These calculated values have been blurred a little, so none is exact

Formula  Case  Method  Remark  Result
sapphire (Al2O3)  substitutional C on the Al site with one Y atom in place of a host Al atom as its nearest neighbour  approximate HSE06  C_Al–Y_Al(-3) can rearrange into a lower defect; C_Al–Y_Al(-3) is lower with its parts further apart; C_Al–Y_Al(-3) has rearranged away from the named sites  charge transition level (-1/-3) below the conduction band minimum 2.31 eV
zircon-type HfSiO4  Si on Hf's site  approximate HSE06  the host may rearrange around Si_Hf(+2)  transition level below conduction band (+2/+1) 7.32 eV
wurtzite GaN  As-on-N substitution directly beside Fe substituting for Ga  approximate HSE06  -  0/-1 transition level relative to the CBM (downward) 0.97 eV
zinc-blende ZnTe  Zn vacancy  approximate HSE06  -  0/-1 thermodynamic level below the CBM 1.89 eV
hexagonal La2O3  complex of a H_i interstitial and an extra, interstitial oxygen atom  approximate HSE06  the host may rearrange around H_i–O_i(-3); H_i–O_i(-3) may not be converged  -1/-3 thermodynamic level below the CBM 1.41 eV